| Compound | Functional | Remark | Valence band offset E_v(NaTa₀.₂₅Nb₀.₇₅O₃) − E_v(PbTiO₃) [eV] |
|---|---|---|---|
| NaTa₀.₂₅Nb₀.₇₅O₃/PbTiO₃ on AgNbO₃(001) | an ML model of a dielectric-dependent hybrid + SOC | this method failed a lab check | -1.20 |